a-Si0.37Al0.34Y0.29O0.74N0.63 was studied in ML-r²SCAN with HSE06's shift (remark: a learned potential made the glass; this method failed a lab check), where its predicted Tauc gap equals 4.47 eV.